Predictions of a model fitted to DFT (not calculations).

At the ML model of a dielectric-dependent hybrid+SOC level, β-Al1.5In0.25Ga0.25O3/β-Al0.25In0.25Ga1.5O3 on β-Al0.75Ga1.25O3(−201) (remark: this method failed a lab check) shows a hole barrier from β-Al₁.₅In₀.₂₅Ga₀.₂₅O₃ into β-Al₀.₂₅In₀.₂₅Ga₁.₅O₃ of -0.31 eV.
According to an ML model of a dielectric-dependent hybrid+SOC, the PbTiO₃/KNbO₃ heterojunction, pseudomorphic on KTa₀.₇₅Nb₀.₂₅O₃(001) (remark: this method failed a lab check) has a hole barrier from PbTiO₃ into KNbO₃ of 0.97 eV.
At the ML model of a dielectric-dependent hybrid+SOC level, the Ag₀.₅K₀.₅SbO₃/Ba₀.₅Pb₀.₅Hf₀.₇₅Ti₀.₂₅O₃ heterojunction, pseudomorphic on BiIn₀.₇₅Lu₀.₂₅O₃(001) (remark: this method failed a lab check) shows a hole barrier from K₀.₅Ag₀.₅SbO₃ into Ba₀.₅Pb₀.₅Hf₀.₇₅Ti₀.₂₅O₃ of -0.13 eV.
At the ML model of a dielectric-dependent hybrid+SOC level, the SrTi₀.₇₅Zr₀.₂₅O₃/PbGe₀.₇₅Ti₀.₂₅O₃ heterojunction, pseudomorphic on K₀.₅Ag₀.₅NbO₃(001) (remark: this method failed a lab check) shows a hole barrier from SrZr₀.₂₅Ti₀.₇₅O₃ into PbTi₀.₂₅Ge₀.₇₅O₃ of -0.97 eV.
At the ML model of a dielectric-dependent hybrid+SOC level, the NaNbO₃/Ba₀.₅Ca₀.₅Hf₀.₇₅Ti₀.₂₅O₃ heterojunction, pseudomorphic on CaZr₀.₇₅Ti₀.₂₅O₃(001) (remark: this method failed a lab check) shows a hole barrier from NaNbO₃ into Ba₀.₅Ca₀.₅Hf₀.₇₅Ti₀.₂₅O₃ of 0.35 eV.
According to an ML model of a dielectric-dependent hybrid+SOC, the Bi₀.₅La₀.₅ScO₃/YInO₃ heterojunction, pseudomorphic on SrZr₀.₅Sn₀.₅O₃(001) (remark: this method failed a lab check) has a hole barrier from La₀.₅Bi₀.₅ScO₃ into YInO₃ of 0.54 eV.
At the ML model of a dielectric-dependent hybrid+SOC level, the β-Ga₂O₃/β-Ga₀.₅Al₁.₅O₃ heterojunction, pseudomorphic on β-AlGaO₃(001) (remark: this method failed a lab check) shows a hole barrier from β-Ga₂O₃ into β-Al₁.₅Ga₀.₅O₃ of 0.29 eV.
According to an ML model of a dielectric-dependent hybrid+SOC, β-Al0.5Ga1.5O3/β-AlIn0.5Ga0.5O3 on β-Ga2O3(010) (remark: this method failed a lab check) has a hole barrier from β-Al₀.₅Ga₁.₅O₃ into β-AlIn₀.₅Ga₀.₅O₃ of 0.12 eV.
At the ML model of a dielectric-dependent hybrid+SOC level, the β-AlGa₀.₇₅In₀.₂₅O₃/β-Ga₁.₇₅In₀.₂₅O₃ heterojunction, pseudomorphic on β-Al₁.₂₅In₀.₂₅Ga₀.₅O₃(2̄01) (remark: this method failed a lab check) shows a hole barrier from β-AlIn₀.₂₅Ga₀.₇₅O₃ into β-In₀.₂₅Ga₁.₇₅O₃ of -0.21 eV.
At the ML model of a dielectric-dependent hybrid+SOC level, the SrSnO₃/Ag₀.₅Na₀.₅TaO₃ heterojunction, pseudomorphic on LaScO₃(001) (remark: this method failed a lab check) shows a hole barrier from SrSnO₃ into Na₀.₅Ag₀.₅TaO₃ of -0.95 eV.
According to an ML model of a dielectric-dependent hybrid+SOC, the LaScO₃/La₀.₅Y₀.₅Al₀.₅Lu₀.₅O₃ heterojunction, pseudomorphic on SrZr₀.₇₅Hf₀.₂₅O₃(001) (remark: this method failed a lab check) has a hole barrier from LaScO₃ into La₀.₅Y₀.₅Al₀.₅Lu₀.₅O₃ of -0.20 eV.
At the ML model of a dielectric-dependent hybrid+SOC level, the SrTi₀.₇₅Sn₀.₂₅O₃/SrHfO₃ heterojunction, pseudomorphic on BaHf₀.₂₅Ti₀.₇₅O₃(001) (remark: this method failed a lab check) shows a hole barrier from SrSn₀.₂₅Ti₀.₇₅O₃ into SrHfO₃ of 0.60 eV.